Estimates from a network trained on simulations

- K₂Cd(WCN)₄·2H₂O in C2/c: ML-r²SCAN+rVV10 hole effective mass mh* 1.04 m0
- Na₃AcBi₂S₆ in C2/m: ML-r²SCAN+rVV10 hole effective mass mh* 1.12 m0
- Na2Zn(TeO4)2·2H2O in P-1: ML-r²SCAN hole effective mass mh* 4.5 m0
- Na₃MnZn₃O₈ in R3̄m: ML-r²SCAN+U hole effective mass mh* 2.83 m0